Machine-learning estimates, not calculations

{"compound": "monoclinic hafnium dioxide", "system": "W_Hf–P_Hf complex", "method": "ML-hybrid DFT (HSE06)", "E_bind (positive if bound) for P_Hf (q = -1) + W_Hf (q = -1) -> (P_Hf–W_Hf) (q = -2) [eV]": 0.18}